Predictions of a model fitted to DFT (not calculations)

ML-r²SCAN run on Mo1 Pd1 Rh6 (space group P4/mmm) finished: Poisson's ratio = 0.277
ML-r²SCAN run on Mn2 Ni12 Pt2 Ti2 Zn3 (space group F-43m) finished: luminous transmittance of a 10 nm thick film = 16.7 %
ML-r²SCAN+U shifted to the HSE06 gap run on C1 Fe1 O4 Tl1 (space group P6_3) finished: α_dir(589 nm) = 0.0 per μm
ML-r²SCAN shifted to the HSE06 gap run on K4 O19 Se4 V2 (space group P-1) finished: predicted absorption threshold measured from the band-gap energy = 0.031 eV
ML-HSE run on Ba3 Fe4 O10 Sr3 Te2 (space group P-1) finished: predicted smallest direct gap = 1.91 eV
ML-r²SCAN run on Ag5 Au10 Hg2 Sb2 Sc1 (space group R-3m) finished: energy of cohesion = 3.04 eV per atom
ML-r²SCAN+rVV10 run on R-3m LaCuO2(11-20)/F-43m ZnTe(110) interface finished: minimum distance across the interface d_min = 1.95 angstrom
ML-r²SCAN run on La1 Ni1 Pb3 (space group Cmmm) (remark: probably metallic, and in good metals electrons carry most of the heat) finished: glass limit of κ_lat = 0.398 W/m-K
ML-r²SCAN+rVV10 run on PdRhSn4 (space group C2/m) finished: R(650 nm) = 60.8 %
ML-r²SCAN shifted to the HSE06 gap run on NdMgPuO6 (space group P312) finished: α_dir(589 nm) = 0.0 per μm
ML-r²SCAN run on Al1 Ca12 Ga7 P16 (space group R3) finished: ionic contribution to the dielectric constant = 9.3
ML-r²SCAN run on Ge4 Sc1 Si3 Sr2 (space group P-4m2) finished: absorptive part of the interband relative permittivity at 0.75 eV = 35.6
ML-r²SCAN+U and HSE06 run on B1 Cr1 O16 Pd2 Se4 (space group R3m) finished: sub-bandgap reflectance = 0.102
ML-r²SCAN run on half-Heusler ZrRhSb finished: hole Fröhlich parameter αh = 0.37
ML-r²SCAN+rVV10 shifted to the HSE06 gap run on La3Sb4P7Pt3Se3 (space group P2/c) finished: E_onset (direct absorption, α = 1/μm) = 1.03 eV
ML-r²SCAN+rVV10 shifted to the HSE06 gap run on Ac3 K4 Pr1 S8 (space group R-3m) finished: RI at 589 nm (along c) = 2.11